Q: What does ML-r²SCAN+U give for MnCuReO6 (P63/m)?
A: The logarithmic derivative of the magnetic moment with respect to volume is 0.29.

Q: What does ML-r²SCAN give for Cu2Ni3RuSn4 (Pmm2)?
A: The logarithmic derivative of the magnetic moment with respect to volume is 5.50.

Q: What does ML-r²SCAN+U give for Lu2Mo4O15 (P-1)?
A: The logarithmic derivative of the magnetic moment with respect to volume is 0.14.

Q: What does ML-r²SCAN give for Zr2NiGe2 (C2/m)?
A: The logarithmic derivative of the magnetic moment with respect to volume is 2.25.

Q: What does ML-r²SCAN give for In2FeSi3PPt2 (P312)?
A: The logarithmic derivative of the magnetic moment with respect to volume is 3.02.

Task: estimate the ML-r²SCAN result for Mn4AgS8 (R-3m).
Answer: logarithmic derivative of the magnetic moment with respect to volume 0.38

Task: estimate the ML-r²SCAN result for Sc2Mg4Ir2B (I4/mmm).
Answer: logarithmic derivative of the magnetic moment with respect to volume 0.88

Task: estimate the ML-r²SCAN result for Cd2ZnRuO6 (C2/m).
Answer: logarithmic derivative of the magnetic moment with respect to volume 0.11

Task: estimate the ML-r²SCAN result for Zr2Nb5Fe4SbPd2 (P2_1/m).
Answer: logarithmic derivative of the magnetic moment with respect to volume 2.15

Task: estimate the ML-r²SCAN result for Mn4Rh5Ag (P4/mmm).
Answer: logarithmic derivative of the magnetic moment with respect to volume 0.55

Q: What does ML-r²SCAN give for Zr8FePd3 (C222)?
A: The logarithmic derivative of the magnetic moment with respect to volume is 2.60.

Q: What does ML-r²SCAN give for NbV3Fe4As7 (P4/mmm)?
A: The logarithmic derivative of the magnetic moment with respect to volume is 1.39.

Task: estimate the ML-r²SCAN result for Sc5Co4Ag (P4/mmm).
Answer: logarithmic derivative of the magnetic moment with respect to volume 1.91

Task: estimate the ML-r²SCAN+rVV10 result for F2Pd2Mn (R-3m).
Answer: logarithmic derivative of the magnetic moment with respect to volume 0.07

Task: estimate the ML-r²SCAN+U result for MnScCrO4 (P4_2/m).
Answer: logarithmic derivative of the magnetic moment with respect to volume 0.16

Task: estimate the ML-r²SCAN result for Y4Co2Ba5 (C2/m).
Answer: logarithmic derivative of the magnetic moment with respect to volume 1.15

Task: estimate the ML-r²SCAN result for BiMoS2 (R-3m).
Answer: logarithmic derivative of the magnetic moment with respect to volume 1.96

Task: estimate the ML-r²SCAN result for Er3CoSi3 (C2/m) (remark: 4f moments left out).
Answer: logarithmic derivative of the magnetic moment with respect to volume 1.92

Q: What does ML-r²SCAN give for BaPbIrO6 (P312)?
A: The logarithmic derivative of the magnetic moment with respect to volume is 0.07.

Task: estimate the ML-r²SCAN+U result for AgV3O8 (Cm).
Answer: logarithmic derivative of the magnetic moment with respect to volume 0.10

Task: estimate the ML-r²SCAN result for Mg3Al7V3PPt5 (Pmmm).
Answer: logarithmic derivative of the magnetic moment with respect to volume 1.80

Task: estimate the ML-r²SCAN+U result for Ir2OI3 (Imma).
Answer: logarithmic derivative of the magnetic moment with respect to volume 1.38

Q: What does ML-r²SCAN give for V2B16Os3Rh3 (I4/mmm)?
A: The logarithmic derivative of the magnetic moment with respect to volume is 5.55.

Task: estimate the ML-r²SCAN result for ScNi2Al (Pnma).
Answer: logarithmic derivative of the magnetic moment with respect to volume 2.93

Q: What does ML-r²SCAN give for MgZr2AlGa4Ni4 (F-43m)?
A: The logarithmic derivative of the magnetic moment with respect to volume is 2.07.

Task: estimate the ML-r²SCAN result for MgTiIrGa (F-43m).
Answer: logarithmic derivative of the magnetic moment with respect to volume 3.51

Q: What does ML-r²SCAN give for V5W4Rh (P4/mmm)?
A: The logarithmic derivative of the magnetic moment with respect to volume is 8.41.

Task: estimate the ML-r²SCAN result for La2YAl3Zn2Ni9 (P4mm).
Answer: logarithmic derivative of the magnetic moment with respect to volume 3.71

Task: estimate the ML-r²SCAN+U result for CrFeCu4O8 (P321).
Answer: logarithmic derivative of the magnetic moment with respect to volume 0.23

Task: estimate the ML-r²SCAN result for NbMnB3 (Cmcm).
Answer: logarithmic derivative of the magnetic moment with respect to volume 1.99